# Learned estimates of DFT results for possibly hypothetical materials

The (10-10) surface of Cu2TaAl in P3m1 was studied in ML-DFT (r2SCAN), where its electron work function equals 4.7 eV.
Within ML-r2SCAN+rVV10, glassy 85HfO2-15TeO2 (mol%) (remark: a learned potential made the glass) is found to have a Young's modulus of 125 GPa.
Within ML-hybrid DFT (HSE06), Nb_La in La2Si2O7 in P1 (remark: further charges may be stable) is found to have a (1−/0) defect level above the top of the valence band of 5.3 eV.
Within ML-DFT (r2SCAN), ScZr2NbGe8 in Imm2 is found to have a modulus of rigidity of 80 GPa.
Sc2Zr10Ga4C7I in R-3m was studied in ML-DFT (r2SCAN), where its predicted electronic band gap equals 0.0 eV.
Within ML-DFT (r2SCAN), Al4IrSi2B in I4/mcm is found to have a predicted electronic band gap of 0.0 eV.
The (131) surface of Mo5S in Cmmm was studied in ML-DFT (r2SCAN), where its electron work function equals 4.4 eV.
Al0.1875Ga0.8125As0.0625Sb0.9375/In0.4375Al0.0625Ga0.5As on GaSb(001) was studied in ML-HSE06 with spin–orbit coupling (remark: this method failed a lab check), where its conduction band offset ΔE_c (positive if lower in Al0.1875Ga0.8125As0.0625Sb0.9375) equals -0.8 eV.
bilayer Mg3Ge4O10(OH)2 was studied in ML-r2SCAN+rVV10 (remark: this method failed a lab check), where its work of separation equals 0.32 J/m^2.
Within ML-DFT (r2SCAN), the (111) surface of AlMo2 in Fd-3m is found to have an electron work function of 4.4 eV.
Within ML-r2SCAN+rVV10, a TiN (001)/MoO2 (100) (tugarinovite structure) stack (remark: this method failed a lab check) is found to have a work of separation of 1.5 J/m^2.
LaPd5Al2 in I4/mmm was studied in ML-DFT (r2SCAN), where its plasma frequency equals 4.0 eV.
Within ML-DFT (r2SCAN), Mo2Cr4Ga3C3 in C2/c is found to have a modulus of rigidity of 107 GPa.
Y2Sr3Pd2 in Cmmm was studied in ML-DFT (r2SCAN), where its plasma frequency equals 2.4 eV.
SrTi2TeO8 in C2/m was studied in ML-DFT (r2SCAN), where its predicted electronic band gap equals 3.0 eV.
Migration of the vanadium vacancy in V3Ge in P42/n (path: the easiest) was studied in ML-r2SCAN on a learned potential's paths, where its E_mig equals 1.2 eV.
Within ML-r2SCAN+rVV10, Sc(0001) on HfC(110) (rock salt structure) (remark: this method failed a lab check) is found to have a work of separation of 4.8 J/m^2.
a (11-21)-oriented AlCo3Ni2 surface in P6/mmm was studied in ML-DFT (r2SCAN), where its electron work function equals 4.8 eV.
Within ML-DFT (r2SCAN), melt-quenched amorphous Fe61B18Ca21 (remark: a learned potential made the glass) is found to have a formation energy of 0.1 eV atom⁻¹.
Within ML-r2SCAN+rVV10, an AgMg (110)/SnO2 (100) (rutile structure) stack (remark: this method failed a lab check) is found to have a work of separation of 2.0 J/m^2.
Ti3MnSn4MoRh in Fm-3m was studied in ML-DFT (r2SCAN), where its ΔH_f equals -0.3 eV atom⁻¹.
glassy Sn14Ge18Se54Ti14 was studied in ML-r2SCAN+rVV10 (remark: a learned potential made the glass), where its volumetric mass density equals 4.8 g cm⁻³.
Pt3Sn(111) on ZnWO4(010) (wolframite structure) was studied in ML-r2SCAN+rVV10 with HSE06 band edges, where its Schottky barrier height for electrons equals 1.0 eV.
Fe7BiN2 in Fm-3m was studied in ML-DFT (r2SCAN), where its ΔH_f equals 0.1 eV atom⁻¹.
ScGa7Au4 in P-1 was studied in ML-DFT (r2SCAN), where its predicted electronic band gap equals 0.0 eV.
Within an ML model of a learned potential, glassy Si0.63La0.24Sr0.13O1.065N0.457 is found to have a volumetric mass density of 4.0 g cm⁻³.
Within ML-DFT (r2SCAN), a (110)-oriented Li3ZnNbO5 surface in P-1 is found to have a surface energy of 0.8 J/m^2.
Within ML-r2SCAN+rVV10, glassy Hf0.8Zr0.2O0.878N0.748 (remark: a learned potential made the glass) is found to have a formation energy of -2.8 eV atom⁻¹.
Zn0.1875Cd0.8125S0.625Se0.375/In0.3125Al0.6875As0.875P0.125 on GaAs(110) was studied in ML-HSE06 with spin–orbit coupling (remark: this method failed a lab check), where its conduction band offset ΔE_c (positive if lower in Zn0.1875Cd0.8125S0.625Se0.375) equals 0.7 eV.
Within ML-HSE06 with spin–orbit coupling, the junction between Hg0.25Zn0.75S0.5Te0.5 and In0.125Al0.125Ga0.75P, coherently strained to (001)-oriented GaP (remark: this method failed a lab check) is found to have a valence band offset ΔE_v (positive if lower in In0.125Al0.125Ga0.75P) of 0.5 eV.
Within ML-DFT (r2SCAN), SIr5O18 in P-31m is found to have a predicted electronic band gap of 0.0 eV.
a (001)-oriented CaTa2O6 surface in C2/m was studied in ML-DFT (r2SCAN), where its ionization energy equals 6.0 eV.